Formula; Theory; Unrelaxed work of separation [J/m²]
monolayer HfS2 on As(01-12); ML-r2SCAN+rVV10; 0.34